Estimated by a model fitted to DFT

* bixbyite In2O3, O at a site normally held by In as a nearest neighbour of the Zr_In substitutional defect: surrogate HSE06 (remark: shallow levels aren't counted) charge transition level (+3/+2) below the conduction band minimum 2.14 eV
* SiC, F_i, q = +1, 3C: surrogate r2SCAN migration energy 2.31 eV
* α-quartz SiO2, first-neighbour pair formed by one N atom in an interstitial position and an interstitial Li atom: ML-HSE06 Fermi-level-dependent binding energy at the conduction band's bottom 0.13 eV
* SnO2, Mn on interstitial sites in charge state 0, rutile: ML-estimated r2SCAN hopping barrier for long-range diffusion 0.36 eV
* tetragonal ZrO2, Ca on interstitial sites with charge +2: surrogate HSE06 diffusion barrier 2.08 eV
* HfSiO4 (I41/amd), Cd on Si's site next to Zr on Hf's site: surrogate HSE06 binding energy for E_F pinned at the valence band's top 0.08 eV
* wurtzite AlN (P63mc), Ta on Al's site next to Zr on Al's site: ML-estimated HSE06 charge-neutral pair binding energy 1.24 eV
* polar orthorhombic HfO2, complex of interstitial Be and the Sc-on-Hf substitution at nearest-neighbour separation: surrogate HSE06 fixed-charge binding energy for Sc_Hf(0) + Be_i(+2) → Sc_Hf–Be_i(+2) 0.35 eV
* 2H-WSe2, Cu substituting for W paired with a Mn atom at an interstitial site: ML-estimated HSE06 Fermi-level-dependent binding energy at the conduction band's bottom 2.08 eV
* Hf0.5Zr0.5O2 in hafnia's polar orthorhombic form, with Hf and Zr in alternate (001) planes, P on O's site next to a vacancy of O: ML-predicted HSE06 binding energy when E_F lies at the conduction band's bottom 0.3 eV
* Al2O3 (R-3c), Ge on interstitial sites, q = -2, corundum: surrogate HSE06 migration enthalpy 1.75 eV
* cubic GaP, Cd_Ga-Mo_Ga pair: ML-HSE06 (remark: shallow levels aren't counted) thermodynamic 0/-1 level above the valence band 1.48 eV
* silicon, I atom at an interstitial site in charge state +1: ML-HSE06 rate-limiting migration barrier 1.9 eV
* AlAs (F-43m), Sn in interstitial configuration with charge +1, zinc-blende: ML-predicted r2SCAN kinetic barrier to long-range diffusion 1.34 eV
* zinc-blende InP, V_P-Be_i pair: estimated HSE06 energy released by the reaction v_P(-1) + Be_i(+2) + e⁻ → v_P–Be_i(0) 1.73 eV
* quartz-type GeO2, C-on-O substitution adjacent to one Sc atom in place of a host Ge atom: surrogate HSE06 binding energy (positive if they attract) (C_O(+2) + Sc_Ge(0) → C_O–Sc_Ge(+2)) 2.9 eV
* cubic ZnTe, complex of substitutional Al on the Zn site and the C_Zn substitutional defect at nearest-neighbour separation: ML-estimated HSE06 (remark: shallow levels aren't counted) ε(+1/-1) − E_V 1.54 eV
* alpha-Ge, N substituting for Ge next to the Pd_Ge substitutional defect: ML-estimated HSE06 fixed-charge binding energy for N_Ge(+1) + Pd_Ge(0) → N_Ge–Pd_Ge(+1) 1.13 eV
* Y3Al5O12 (Ia-3d), Cl substituting O and migrating via a O vacancy in the +1 charge state, garnet: estimated r2SCAN rate-limiting migration barrier 3.5 eV
* β-Ga2O3 (C2/m), Ge_Ga-F_i pair: estimated HSE06 binding energy (positive if they attract) (Ge_Ga(+1) + F_i(-1) → Ge_Ga–F_i(0)) 0.49 eV
* beta-Si3N4 (P63/m), one Ca atom in place of a host Si atom adjacent to a single Ga atom replacing Si: surrogate HSE06 binding energy (positive if they attract) (Ca_Si(-2) + Ga_Si(-1) → Ca_Si–Ga_Si(-3)) -1.31 eV
* wurtzite GaN, 1NN complex of substitutional Re on the Ga site with Hf on the Ga sublattice: surrogate HSE06 binding energy for E_F pinned at the conduction band's bottom 0.79 eV
* bulk 2H-WS2, B_W substitution paired with interstitial nickel: estimated HSE06 pair binding energy at total charge 0 1.17 eV
* zinc-blende GaAs, empty Ga lattice site directly beside an extra K atom between lattice sites: surrogate HSE06 charge-conserving binding energy for v_Ga(-1) + K_i(+1) → v_Ga–K_i(0) 0.76 eV